Estimated by a model fitted to DFT

| Crystal | Method | Remark | W<sub>sep</sub> [J m-2] |
|---|---|---|---|
| B2 YAg(110)/monoclinic Ni<sub>3</sub>Sn<sub>4</sub>(001) junction | ML-estimated r2SCAN+rVV10 | - | 2.4 |
| orthorhombic Pd<sub>7</sub>Se<sub>4</sub>(010)/cubic FeNi<sub>3</sub>(100) junction | ML-estimated r2SCAN+rVV10 | - | 2.9 |
| Co(0001)/diamond-structured C(111) stack | ML-estimated r2SCAN+rVV10 | this method failed its lab check | 2.4 |
| P-6m2 InSe(0001) on P42/ncm AuBr(001) | ML-estimated r2SCAN+rVV10 | - | 0.2 |
| tetragonal CuAu(110)/cubic ZrRu(100) junction | ML-estimated r2SCAN+rVV10 | - | 3.6 |
| Pnma PtSi(100) on P63/mmc Er(10-10) | ML-estimated r2SCAN+rVV10 | - | 3.8 |
| Fm-3m Li3Sb(110) on Amm2 La4O4Se3(110) | ML-estimated r2SCAN+rVV10 | - | 1.6 |
| P2/c MgWO4(010) on R-3m NaTlO2(10-14) | ML-estimated r2SCAN+rVV10 | - | 0.7 |
| P-62m Pt2Ge(10-10) on P2/c GdTaO4(001) | ML-estimated r2SCAN+rVV10 | this method failed a lab check: work of separation | 0.9 |
| orthorhombic Sr<sub>2</sub>PdO<sub>3</sub>(001)/orthorhombic Ag<sub>2</sub>BaSnS<sub>4</sub>(010) junction | ML-estimated r2SCAN+rVV10 | - | 0.4 |
| hexagonal Ru(10-10)/cubic FeCo(110) junction | ML-estimated r2SCAN+rVV10 | - | 4.7 |
| R-3c Ba3W2O9(01-12) on Cc Cu2GeS3(010) | ML-estimated r2SCAN+rVV10 | - | 0.7 |
| Au(111) on WC-ended W2C(110) (ζ-Fe2N structure) | ML-estimated r2SCAN+rVV10 | this method has passed no lab check, and failed one on pairs that react | 2.8 |
| fluorite-type PtIn<sub>2</sub>(111)/rutile IrO<sub>2</sub>(101) junction | ML-estimated r2SCAN+rVV10 | - | 1.6 |
| Ca(001)/quartz-structured GeO<sub>2</sub>(0001) stack | ML-estimated r2SCAN+rVV10 | this method failed a lab check: a work of adhesion's change between two substrates | 2.4 |
| tetragonal MnGa(001)/hexagonal WSe<sub>2</sub>(0001) junction | ML-estimated r2SCAN+rVV10 | this method failed a lab check: work of separation | 1 |